Rough figures, taken from calculations and perturbed at random.

For vacancy-mediated Cu diffusion on the Co sublattice in hexagonal Co (cobalt) (P6₃/mmc, hcp), the activation energy of diffusion at the approximate r2SCAN meta-GGA level of theory is 3.03 eV.
For vacancy-mediated Pt diffusion on the Al sublattice in Al (aluminum), approximate r2SCAN meta-GGA gives the activation energy of diffusion as about 1.97 eV.
Estimated activation energy of diffusion for Mn migration by the vacancy mechanism in Cu (Fm-3m, fcc, on Cu's site, paired with a vacancy of Cu) (approximate r2SCAN meta-GGA): 2.11 eV.
In the case of vanadium migration by the vacancy mechanism in Co (P63/mmc, hcp, on Co's site, paired with a vacancy of Co), the activation energy of diffusion from approximate r2SCAN meta-GGA is about 2.87 eV.
According to approximate r2SCAN meta-GGA, the activation energy of diffusion for Mo migration by the vacancy mechanism in Ru (P63/mmc, hcp, on Ru's site, paired with a vacancy of Ru) equals 5.16 eV.
In approximate r2SCAN meta-GGA, the activation energy of diffusion associated with vacancy-mediated Ag diffusion on the Ru sublattice in Ru (ruthenium) is 4.74 eV.
Property: activation energy of diffusion; system: vacancy-mediated Zn diffusion on the Mo sublattice in Mo (molybdenum); approximate r2SCAN meta-GGA value: about 4.26 eV.
For reference, the approximate r2SCAN meta-GGA activation energy of diffusion for vacancy-mediated Nb diffusion on the Au sublattice in Au (gold) is about 1.59 eV.
Here the activation energy of diffusion for vacancy-mediated In diffusion on the Co sublattice in hexagonal Co (cobalt) (P6₃/mmc, hcp) is given by approximate r2SCAN meta-GGA as 2.34 eV.
For the activation energy of diffusion for Ag migration by the vacancy mechanism in Ir (Fm-3m, fcc, on Ir's site, paired with a vacancy of Ir), the approximate r2SCAN meta-GGA value is about 3.46 eV.
